Properties predicted by machine learning for real and hypothetical materials:

ML-DFT-r2SCAN run on Ta3ZrCo2 (Fmm2, #42) finished: enthalpy of formation = -0.1 eV/atom
ML-DFT-r2SCAN run on Sc4N2Se3 (Pnnm, #58) finished: ε∞ (r2SCAN) = 7.8